Estimates, from a fitted model

Columns: ML-estimated band gap [eV]; ML-estimated melting point [K]; ML-estimated compression modulus [gigapascals]; ML-estimated low-frequency dielectric constant; ML-estimated thermal conductivity [W/(m K)]
Ga2SnTe3 0.68, 920, 29.2, 20.6, 1.35
PrYO3 5.32, 2400, 149, 23.2, 2.38
CsTa0.97Sb0.03F6 7.21, 610, 11.9, 5.7, 1.10
Ca2Sc0.85La0.15SbO6 (space group P2_1/c, no. 14) 3.84, 2300, 158, 18.5, 3.63
SrLiP3O8.73S0.27 7.36, 1200, 59, 7.4, 1.37
BaMnH9 2.61, 700, 27.2, 9.0, 2.24
Cs5SiO4(OH) 4.05, 850, 25.2, 9.7, 0.56
Hf0.8Al0.2N1.15 2.22, 2800, 240, 23.6, 13.4
CaZr0.998Cr0.002O3 5.51, 2700, 158, 33.9, 4.23
Ba2LaGaTe5 (space group Cmc2_1, no. 36) 1.14, 1400, 32.3, 15.9, 0.59
MoS1.88Se0.12 1.82, 1500, 56, 12.7, 42.7
Na2Al2SnS6 2.87, 980, 23.3, 8.1, 1.33
GaO 3.39, 1600, 95, 7.8, 20.1
CaSb0.6As2.4 0.74, 1100, 44.1, 23.7, 1.14
Li2Ga2SnSe6 2.27, 1000, 30.1, 9.4, 1.95
Pr2CuKO4 2.73, 1700, 89, 15.7, 2.02
PN (space group Cmce) 2.15, 920, 47.3, 10.0, 60
Ti0.85V0.15SnO3 1.82, 1200, 38.7, 42.0, 2.98
Na2Si2Mn0.08Ba2.92S8 3.28, 1400, 36.4, 10.8, 0.93
Ta2Ag3AsSe11 1.12, 940, 28.2, 13.4, 0.61
La3MgGaS7 2.98, 1600, 60, 16.0, 1.15
VIrP 0.30, 1800, 230, 33.4, 10.2
CaZr2Se4O13 4.83, 1200, 38.2, 14.7, 1.59
K6Nb2B2Pt2O15 2.50, 1300, 55, 10.3, 1.55